Estimated by a model fitted to DFT

We ran surrogate r2SCAN+rVV10 on Pm-3m SrTiO3(100) on Cmcm DyCl3(001) and found that its work of separation is 0.39 J/m².

We ran surrogate r2SCAN+rVV10 on Fm-3m TaC(100) on Pmmn Cu3Ge(001) and found that its work of separation is 1.93 J/m².

When hexagonal LiPd (0001)/tetragonal tantalum dioxide (100) is calculated with surrogate r2SCAN+rVV10, the work of separation is 1.58 J/m².

We ran surrogate r2SCAN+rVV10 on Pm-3m TiIr3(110) on Fd-3m NdPt2(110) and found that its work of separation is 4.57 J/m².

When rock-salt thorium monophosphide (100)/tetragonal zinc phosphide (001) is calculated with surrogate r2SCAN+rVV10 (remark: this method failed a lab check: work of separation), the work of separation is 1.01 J/m².

We ran surrogate r2SCAN+rVV10 on hexagonal beryllium (10-11)/NaTl-type LiGa (111) and found that its work of separation is 1.25 J/m².

When cubic Pd$_{16}$S$_{7}$ (110)/cubic ScPdSb (110) is calculated with surrogate r2SCAN+rVV10 (remark: this method failed a lab check: work of separation), the work of separation is 2.66 J/m².

We ran surrogate r2SCAN+rVV10 on F-43m InP(110) on F-43m BeTe(110) and found that its work of separation is 1.5 J/m².

When hexagonal YCu$_{5}$ (0001)/orthorhombic Cu$_{2}$SnTe$_{3}$ (101) is calculated with surrogate r2SCAN+rVV10, the work of separation is 1.78 J/m².

We ran surrogate r2SCAN+rVV10 on Fm-3m ZrN(100) on F-43m ZnS(100) (remark: this method failed a lab check: work of separation) and found that its work of separation is 1.41 J/m².

We ran surrogate r2SCAN+rVV10 on iron (110) bonded to Si-terminated titanium silicon carbide (0001) (remark: this method has passed no lab check, and failed one on pairs that react) and found that its work of separation is 4.47 J/m².

When Na(110) on YF3(001) (β-YF3 structure) is calculated with surrogate r2SCAN+rVV10 (remark: this method failed a lab check: a work of adhesion's change between two substrates), the work of separation is 0.66 J/m².

We ran surrogate r2SCAN+rVV10 on fcc gold (110)/α-Ga (100) and found that its work of separation is 2.06 J/m².

We ran surrogate r2SCAN+rVV10 on hexagonal tungsten disulfide (0001)/sulvanite-type copper vanadium selenide (110) and found that its work of separation is 0.44 J/m².

When CsCl-type YbIn (110)/titanium dioxide (101) [I4$_{1}$/amd] is calculated with surrogate r2SCAN+rVV10 (remark: this method failed a lab check: work of separation), the work of separation is 1.77 J/m².

When cubic LiZn (110)/bcc sodium (111) is calculated with surrogate r2SCAN+rVV10, the work of separation is 0.92 J/m².